Q: What does ML-r2SCAN give for garnet-type Dy3Sc2Ga3O12?
A: The orientation-averaged linear expansion coefficient α(300 K) is 7.3 ×10⁻⁶ K⁻¹.

Task: estimate the ML-r2SCAN, quasi-harmonic to first order result for FeAl2Si in #194.
Answer: mean linear thermal expansion coefficient at 300 K from r2SCAN 9.9 ×10⁻⁶ K⁻¹

Q: What does ML-r2SCAN give for La3NiP2Ir4 in #12?
A: The orientation-averaged linear expansion coefficient α(300 K) is 9.2 ×10⁻⁶ K⁻¹.

Q: What does ML-r2SCAN give for NaIn7As6Te2 in #62?
A: The orientation-averaged linear expansion coefficient α(300 K) is 7.2 ×10⁻⁶ K⁻¹.

Q: What does ML-r2SCAN give for Mg31HgO32 in #221?
A: The orientation-averaged linear expansion coefficient α(300 K) is 10.7 ×10⁻⁶ K⁻¹.

Q: What does ML-r2SCAN give for La4MnGa12 in #2?
A: The orientation-averaged linear expansion coefficient α(300 K) is 15.9 ×10⁻⁶ K⁻¹.

Q: What does ML-r2SCAN, quasi-harmonic to first order give for Ba2Sr6CaIn6Pd23 in Fm-3m?
A: The mean linear thermal expansion coefficient at 300 K from r2SCAN is 14.2 ×10⁻⁶ K⁻¹.

Task: estimate the ML-r2SCAN result for Bi2Te2S in C2/m.
Answer: orientation-averaged linear expansion coefficient α(300 K) 16.8 ×10⁻⁶ K⁻¹

Task: estimate the ML-r2SCAN, quasi-harmonic to first order result for MgPdO3 in #161.
Answer: mean linear thermal expansion coefficient at 300 K from r2SCAN 6.6 ×10⁻⁶ K⁻¹

Task: estimate the ML-r2SCAN result for Y12Fe6Ge in #204.
Answer: orientation-averaged linear expansion coefficient α(300 K) 11.6 ×10⁻⁶ K⁻¹

Task: estimate the ML-r2SCAN, quasi-harmonic to first order result for HoMnAsO6 in P312.
Answer: mean linear thermal expansion coefficient at 300 K from r2SCAN 4.5 ×10⁻⁶ K⁻¹

Task: estimate the ML-r2SCAN, quasi-harmonic to first order result for ordered CsZn0.5Cd0.5F3 in #225.
Answer: mean linear thermal expansion coefficient at 300 K from r2SCAN 16.5 ×10⁻⁶ K⁻¹

Task: estimate the ML-r2SCAN, quasi-harmonic to first order result for Nb5MoC6 in #63.
Answer: mean linear thermal expansion coefficient at 300 K from r2SCAN 6.2 ×10⁻⁶ K⁻¹

Q: What does ML-r2SCAN+rVV10 give for V3CS3 in #11?
A: The orientation-averaged linear expansion coefficient α(300 K) is 10.0 ×10⁻⁶ K⁻¹.

Task: estimate the ML-r2SCAN, quasi-harmonic to first order result for Fe9Co7 in Pm-3m.
Answer: mean linear thermal expansion coefficient at 300 K from r2SCAN 8.1 ×10⁻⁶ K⁻¹

Q: What does ML-r2SCAN, quasi-harmonic to first order give for Zn2HfO4 in #62?
A: The mean linear thermal expansion coefficient at 300 K from r2SCAN is 2.7 ×10⁻⁶ K⁻¹.

Q: What does ML-r2SCAN, quasi-harmonic to first order give for BaCa2La6O12 in #174?
A: The mean linear thermal expansion coefficient at 300 K from r2SCAN is 12.2 ×10⁻⁶ K⁻¹.

Task: estimate the ML-r2SCAN, quasi-harmonic to first order result for RhIr3Sb4Se4 in #146.
Answer: mean linear thermal expansion coefficient at 300 K from r2SCAN 7.0 ×10⁻⁶ K⁻¹

Task: estimate the ML-r2SCAN, quasi-harmonic to first order result for CrCu2Al in #225.
Answer: mean linear thermal expansion coefficient at 300 K from r2SCAN 14.5 ×10⁻⁶ K⁻¹

Q: What does ML-r2SCAN, quasi-harmonic to first order give for RhCoC2 in #59?
A: The mean linear thermal expansion coefficient at 300 K from r2SCAN is 6.6 ×10⁻⁶ K⁻¹.

Task: estimate the ML-r2SCAN, quasi-harmonic to first order result for YPdBi in #216.
Answer: mean linear thermal expansion coefficient at 300 K from r2SCAN 11.4 ×10⁻⁶ K⁻¹

Task: estimate the ML-r2SCAN result for TaPtBi in #227.
Answer: orientation-averaged linear expansion coefficient α(300 K) 8.1 ×10⁻⁶ K⁻¹

Task: estimate the ML-r2SCAN result for AgMg2AlS4 in #121.
Answer: orientation-averaged linear expansion coefficient α(300 K) 5.7 ×10⁻⁶ K⁻¹

Q: What does ML-r2SCAN, quasi-harmonic to first order give for Co2Ni3Bi2Se7 in #6?
A: The mean linear thermal expansion coefficient at 300 K from r2SCAN is 12.4 ×10⁻⁶ K⁻¹.

Q: What does ML-r2SCAN, quasi-harmonic to first order give for Pd2B in #140?
A: The mean linear thermal expansion coefficient at 300 K from r2SCAN is 11.1 ×10⁻⁶ K⁻¹.

Q: What does ML-r2SCAN give for Sm2Ge2O7 in #96?
A: The orientation-averaged linear expansion coefficient α(300 K) is 4.5 ×10⁻⁶ K⁻¹.

Q: What does ML-r2SCAN give for ZnW3 in #71?
A: The orientation-averaged linear expansion coefficient α(300 K) is 6.0 ×10⁻⁶ K⁻¹.

Q: What does ML-r2SCAN, quasi-harmonic to first order give for Pt4MgTe3 in #194?
A: The mean linear thermal expansion coefficient at 300 K from r2SCAN is 13.2 ×10⁻⁶ K⁻¹.

Task: estimate the ML-r2SCAN, quasi-harmonic to first order result for GaO in #58.
Answer: mean linear thermal expansion coefficient at 300 K from r2SCAN 10.1 ×10⁻⁶ K⁻¹

Task: estimate the ML-r2SCAN, quasi-harmonic to first order result for Zr3Ti4Al17Ga in P4/mmm.
Answer: mean linear thermal expansion coefficient at 300 K from r2SCAN 10.5 ×10⁻⁶ K⁻¹

Task: estimate the ML-r2SCAN, quasi-harmonic to first order result for KBaBiHgO6 in F-43m.
Answer: mean linear thermal expansion coefficient at 300 K from r2SCAN 15.7 ×10⁻⁶ K⁻¹

Q: What does ML-r2SCAN give for BaF2 in Fm-3m?
A: The orientation-averaged linear expansion coefficient α(300 K) is 17.9 ×10⁻⁶ K⁻¹.